Machine-learning estimates, not calculations

Calculations on Br on interstitial sites, q = +3 in SiO2 (space group P3221) (α-quartz) with ML-estimated r2SCAN yield a diffusion barrier of 0.68 eV.
Calculations on a vacancy of Ge next to interstitial Ni in rutile GeO2 with ML-HSE06 yield a binding energy for v_Ge(0) + Ni_i(+2) → v_Ge–Ni_i(+2) of 2.12 eV.
With ML-estimated HSE06, we obtain for Zn substituting Zr and migrating via a Zr vacancy, q = -6 in ZrO2 (monoclinic) a migration barrier of 2.16 eV.
Calculations on the F_i defect and a single Ge atom replacing In on neighbouring sites in zinc-blende InP with ML-estimated HSE06 yield an equilibrium binding energy at the conduction band's bottom of 0.45 eV.